Estimates for ideal, clean interfaces

Compound; Method; Remark; Work of separation (WoS) [J/m²]
Fm-3m Rh(100) on a P63/mmc Hf(10-11) substrate; ML-predicted r²SCAN+rVV10; -; 6.03
R-3m CuRhO2(10-14) on an I41/amd HfSiO4(101) substrate; ML-predicted r²SCAN+rVV10; -; 0.88
Fm-3m HoS(100) on a Pnma LaInO3(100) substrate; ML-predicted r²SCAN+rVV10; this method failed a lab check: work of separation; 1.69
Pm-3m Sc3InN(111) on a P6/mmm HfB2(0001) substrate; ML-predicted r²SCAN+rVV10; -; 5.64
Im-3m W(111) on P21/m ZrTe3(10-1); ML-predicted r²SCAN+rVV10; -; 2.5
I-42d ZnSnAs2(110) on I4/mcm SrS2(112); ML-predicted r²SCAN+rVV10; -; 0.88
Pm-3n Nb3Sn(110) on a F-43m SiGe(110) substrate; ML-predicted r²SCAN+rVV10; this method failed a lab check: work of separation; 4.35
P63/mmc Zr3Al3C5(0001) on a Pm-3m YPt3(100) substrate; ML-predicted r²SCAN+rVV10; -; 4.37
P63mc CdSe(11-20) on a Pbca ZnAs(100) substrate; ML-predicted r²SCAN+rVV10; -; 0.64
P63/mmc Sr(0001) on I-4 Ni3P(110); ML-predicted r²SCAN+rVV10; -; 2.13
I4/mmm TiAl3(001) on a Fm-3m Yb(100) substrate; ML-predicted r²SCAN+rVV10; -; 2.25
P21/c La2Si2O7(001) on a Fm-3m GeTe(100) substrate; ML-predicted r²SCAN+rVV10; -; 0.44
P63/mmc Pm(0001) on a P63mc ZnS(10-10) [4H polytype] substrate; ML-predicted r²SCAN+rVV10; this method failed a lab check: work of separation; 2.1
Pnma ZrPtGe(100) on a Fm-3m Ca(110) substrate; ML-predicted r²SCAN+rVV10; -; 2.51
Pm-3m HoHg(110) on a P-4m2 InGaAs2(100) [zincblende (110)] substrate; ML-predicted r²SCAN+rVV10; this method failed a lab check: work of separation; 1.76
P63/mmc Hf(0001) on a Fd-3m CoAl2O4(111) substrate; ML-predicted r²SCAN+rVV10; this method failed a lab check: work of separation; 2.68
Cmcm KCuO2(110) on a 4H SiC(0001)A substrate; ML-predicted r²SCAN+rVV10; -; 3.11
Cmcm YGe3(010) on a Pm-3m CoGa(110) substrate; ML-predicted r²SCAN+rVV10; -; 2.84
Pm-3m TiTc(100) on a Pm-3m CuAu3(100) substrate; ML-predicted r²SCAN+rVV10; -; 3.65
Pm-3m MgPd(110) on a P-62m Pd2Si(10-10) substrate; ML-predicted r²SCAN+rVV10; -; 2.78
Fm-3m Au(100) on a P-3m1 La2O2Se(01-11) substrate; ML-predicted r²SCAN+rVV10; this method failed a lab check: work of separation; 0.94
P63/mmc Tb(10-10) on P2/c YTaO4(001); ML-predicted r²SCAN+rVV10; this method failed a lab check: work of separation; 1.62
P63/mmc Co(0001) on a P21/c ZrO2(110) substrate; ML-predicted r²SCAN+rVV10; this method failed a lab check: work of separation; 1.28
Pm-3m VTc(100) on a Pm-3m PdCu3(100) substrate; ML-predicted r²SCAN+rVV10; -; 4.2